Predictions of a model fitted to DFT for known or invented materials (not simulated directly).

TaB2(10-11)/LiBr(100) interface; ML-r2SCAN+rVV10 with HSE06 band edges (remark: this method failed a lab check); electron barrier 2.94 eV
sodium silver antimonide (Na2AgSb) [Cmcm]; ML-HSE; formation energy -0.41 eV per atom
strontium cerium oxide (Sr2CeO4) [Pbam]; an ML model of a calculation of effective masses (r2SCAN on HSE06's structure, without spin-orbit coupling); mean hole mass 4.0 mₑ
non-crystalline C53Bi25H22 (1.862 g/cm3); ML-r2SCAN+rVV10 (remark: a learned potential made the glass); Young's modulus 60 GPa
MnGaPo2 [P2_1/m]; ML-HSE; predicted band gap 0.08 eV
La3AuZn3 intermetallic [Imm2], (310) surface plane; ML-r²SCAN; surface energy 0.89 J/m²
TaBS [R-3m]; ML-r2SCAN+rVV10, quasi-harmonic to first order; mean linear thermal expansion at 300 K by r2SCAN 6.6 10⁻⁶/K
BaO2(001)/Bi2Se3(0001); ML-r2SCAN+rVV10 with HSE06 band edges; valence offset (film less substrate) -0.02 eV
aluminum bismuth phosphide (Al5BiP4) [Pna2_1], Al vacancy, growth conditions most conducive to defect formation; ML-r2SCAN+rVV10 with HSE06 band edges (remark: further charges may be stable); formation energy with Fermi level in mid gap 2.76 eV
lithium calcium bromide (Li6CaBr8) [Fm-3m]; ML-r2SCAN+rVV10; formation energy -1.85 eV per atom
non-crystalline S47Si31Ag22; ML-r2SCAN+rVV10 (remark: a learned potential made the glass); Young's modulus 41.4 GPa
iridium zirconium carbide (IrZrC2) [P2_1/c], (010) surface plane; ML-r²SCAN; surface energy 1.92 J/m²
Li5MgSb2AsSe5 [P-1]; ML-r2SCAN+rVV10; mean electron effective mass 0.42 electron masses
Mg solute in Co at 550 K; ML-r²SCAN; free energy of segregation to grain boundaries -0.53 eV
Ge/Al0.875Ga0.125As0.75Sb0.25, (001) orientation, at the in-plane lattice constant of GaAs; ML-HSE06 + spin-orbit coupling (remark: this method failed a lab check); electron barrier from the first layer into the second -0.02 eV
barium bismuth niobium oxide (Ba2BiNbO6) [P1]; ML-GW (G0W0@r2SCAN); predicted band gap 3.72 eV
amorphous Al87B13 oxide; ML-r2SCAN+rVV10 (remark: a learned potential made the glass); formation energy -3.13 eV/atom
non-crystalline SnO2-ZrO2-Ga2O3-In2O3 (molar ratio 55.6:33.3:6.7:4.4); ML-r2SCAN+rVV10 (remark: a learned potential made the glass); Young's modulus 129 GPa
cadmium beryllium selenide (Cd3BeSe4) [I-42m], (101) surface plane, from the bulk band edges; ML-r2SCAN+rVV10; ionization potential 6.12 eV
OsS2I12 [C2/c]; ML-r2SCAN+rVV10; predicted band gap 0.44 eV
La2IrPt intermetallic [Amm2]; ML-r²SCAN; predicted band gap 0.00 eV
monolayer PtTe2 on NiAl(110); ML-r2SCAN+rVV10; unrelaxed work of separation 1.08 J/m²
monolayer ZrSe2/Au(111) interface; ML-r2SCAN+rVV10; unrelaxed work of separation 0.65 J/m²
AlSb/InAlP (In fraction 0.25), (001) orientation, at the in-plane lattice constant of AlP; ML-HSE06 + spin-orbit coupling (remark: this method failed a lab check); electron barrier from the first layer into the second 0.25 eV